a-SiO2/(Cs,Ti)O_x/a-HfO2 (Cs:Ti = 75:25 in the interlayer) by ML-r2SCAN meta-GGA (remark: a learned potential made the glass; this method failed a lab check; the HfO2 is largely crystalline) => V_t shift -1.72 V
a-SiO2/(Ge,Mo)O_x/a-HfO2 (Ge:Mo = 75:25 in the interlayer) by ML-r2SCAN meta-GGA (remark: a learned potential made the glass; this method failed a lab check; the HfO2 is largely crystalline) => V_t shift -0.15 V
a-SiO2/(Lu,Nd)O_x/a-HfO2 (Lu:Nd = 50:50 in the interlayer) by ML-r2SCAN meta-GGA (remark: a learned potential made the glass; this method failed a lab check; the HfO2 is largely crystalline) => V_t shift -0.42 V
a-SiO2/(Bi,Ca)O_x/a-HfO2 (Bi:Ca = 50:50 in the interlayer) by ML-r2SCAN meta-GGA (remark: a learned potential made the glass; this method failed a lab check; the HfO2 is largely crystalline) => V_t shift -0.88 V
amorphous SiO2/HfO2 with an oxide layer of 50% Ag and 50% P by ML-r2SCAN meta-GGA (remark: a learned potential made the glass; this method failed a lab check; the HfO2 is largely crystalline) => V_t shift -0.86 V
a-SiO2/(Sc,Po)O_x/a-HfO2 (Sc:Po = 75:25 in the interlayer) by ML-r2SCAN meta-GGA (remark: a learned potential made the glass; this method failed a lab check; the HfO2 is largely crystalline) => V_t shift -0.56 V
a-SiO2/(Sc,Y)O_x/a-HfO2 (Sc:Y = 50:50 in the interlayer) by ML-r2SCAN meta-GGA (remark: a learned potential made the glass; this method failed a lab check; the HfO2 is largely crystalline) => V_t shift -0.26 V
a-SiO2/(In,Ba)O_x/a-HfO2 (In:Ba = 75:25 in the interlayer) by ML-r2SCAN meta-GGA (remark: a learned potential made the glass; this method failed a lab check; the HfO2 is largely crystalline) => V_t shift -0.60 V
a-SiO2/(Mg,Yb)O_x/a-HfO2 (Mg:Yb = 75:25 in the interlayer) by ML-r2SCAN meta-GGA (remark: a learned potential made the glass; this method failed a lab check; the HfO2 is largely crystalline) => V_t shift -0.33 V
amorphous SiO2/HfO2 interface with 10.9×10¹⁴ cations per cm² (50% Mg, 50% Ti) added as an oxide layer by ML-r2SCAN meta-GGA (remark: a learned potential made the glass; this method failed a lab check; the HfO2 is largely crystalline) => V_t shift -0.18 V
UO_x-inserted amorphous SiO2/HfO2 at a cation dose of 10.9×10¹⁴ cm⁻² by ML-r2SCAN meta-GGA (remark: a learned potential made the glass; this method failed a lab check; the HfO2 is largely crystalline) => V_t shift -0.26 V
a-SiO2/(Ce,Yb)O_x/a-HfO2 (Ce:Yb = 75:25 in the interlayer) by ML-r2SCAN meta-GGA (remark: a learned potential made the glass; this method failed a lab check; the HfO2 is largely crystalline) => V_t shift -0.41 V
amorphous SiO2/HfO2 with an oxide layer of 75% Bi and 25% Gd by ML-r2SCAN meta-GGA (remark: a learned potential made the glass; this method failed a lab check; the HfO2 is largely crystalline) => V_t shift -0.67 V
a-SiO2/(Sr,Ce)O_x/a-HfO2 (Sr:Ce = 75:25 in the interlayer) by ML-r2SCAN meta-GGA (remark: a learned potential made the glass; this method failed a lab check; the HfO2 is largely crystalline) => V_t shift -0.91 V
amorphous SiO2/HfO2 with an oxide layer of Bi by ML-r2SCAN meta-GGA (remark: a learned potential made the glass; this method failed a lab check; the HfO2 is largely crystalline) => V_t shift -0.72 V
a-SiO2/(Mg,Al)O_x/a-HfO2 (Mg:Al = 75:25 in the interlayer) by ML-r2SCAN meta-GGA (remark: a learned potential made the glass; this method failed a lab check; the HfO2 is largely crystalline) => V_t shift -0.25 V
a-SiO2/(Pa,Ti)O_x/a-HfO2 (Pa:Ti = 75:25 in the interlayer) by ML-r2SCAN meta-GGA (remark: a learned potential made the glass; this method failed a lab check; the HfO2 is largely crystalline) => V_t shift -0.18 V
a-SiO2/(Ga,Ce)O_x/a-HfO2 (Ga:Ce = 50:50 in the interlayer) by ML-r2SCAN meta-GGA (remark: a learned potential made the glass; this method failed a lab check; the HfO2 is largely crystalline) => V_t shift -0.28 V
amorphous SiO2/HfO2 with an oxide layer of 75% Rb and 25% W by ML-r2SCAN meta-GGA (remark: a learned potential made the glass; this method failed a lab check; the HfO2 is largely crystalline) => V_t shift -1.63 V
amorphous SiO2/HfO2 with an oxide layer of 75% Nb and 25% Ge by ML-r2SCAN meta-GGA (remark: a learned potential made the glass; this method failed a lab check; the HfO2 is largely crystalline) => V_t shift -0.19 V
a-SiO2/(V,Be)O_x/a-HfO2 (V:Be = 75:25 in the interlayer) by ML-r2SCAN meta-GGA (remark: a learned potential made the glass; this method failed a lab check; the HfO2 is largely crystalline) => V_t shift -0.09 V
amorphous SiO2/HfO2 with an oxide layer of 50% Nd and 50% Yb by ML-r2SCAN meta-GGA (remark: a learned potential made the glass; this method failed a lab check; the HfO2 is largely crystalline) => V_t shift -0.43 V
amorphous SiO2/HfO2 with an oxide layer of 50% Ac and 50% Gd, at 10.9×10¹⁴ cations/cm² by ML-r2SCAN meta-GGA (remark: a learned potential made the glass; this method failed a lab check; the HfO2 is largely crystalline) => V_t shift -0.55 V
a-SiO2/(P,Rb)O_x/a-HfO2 (P:Rb = 75:25 in the interlayer) by ML-r2SCAN meta-GGA (remark: a learned potential made the glass; this method failed a lab check; the HfO2 is largely crystalline) => V_t shift -0.98 V
a-SiO2/(Ta,Tl)O_x/a-HfO2 (Ta:Tl = 75:25 in the interlayer) by ML-r2SCAN meta-GGA (remark: a learned potential made the glass; this method failed a lab check; the HfO2 is largely crystalline) => V_t shift -0.45 V
a-SiO2/(Li,Mo)O_x/a-HfO2 (Li:Mo = 75:25 in the interlayer) by ML-r2SCAN meta-GGA (remark: a learned potential made the glass; this method failed a lab check; the HfO2 is largely crystalline) => V_t shift -0.87 V
amorphous SiO2/HfO2 with an oxide layer of 50% La and 50% Na by ML-r2SCAN meta-GGA (remark: a learned potential made the glass; this method failed a lab check; the HfO2 is largely crystalline) => V_t shift -1.20 V
amorphous SiO2/HfO2 with an oxide layer of 75% Mo and 25% Sc by ML-r2SCAN meta-GGA (remark: a learned potential made the glass; this method failed a lab check; the HfO2 is largely crystalline) => V_t shift -0.20 V
a-SiO2/(W,Ca)O_x/a-HfO2 (W:Ca = 75:25 in the interlayer) by ML-r2SCAN meta-GGA (remark: a learned potential made the glass; this method failed a lab check; the HfO2 is largely crystalline) => V_t shift -0.37 V
a-SiO2/(Be,Gd)O_x/a-HfO2 (Be:Gd = 75:25 in the interlayer) by ML-r2SCAN meta-GGA (remark: a learned potential made the glass; this method failed a lab check; the HfO2 is largely crystalline) => V_t shift -0.09 V
amorphous SiO2/HfO2 with an oxide layer of 50% Mg and 50% Zr by ML-r2SCAN meta-GGA (remark: a learned potential made the glass; this method failed a lab check; the HfO2 is largely crystalline) => V_t shift -0.19 V
a-SiO2/(Bi,Ge)O_x/a-HfO2 (Bi:Ge = 75:25 in the interlayer) by ML-r2SCAN meta-GGA (remark: a learned potential made the glass; this method failed a lab check; the HfO2 is largely crystalline) => V_t shift -0.62 V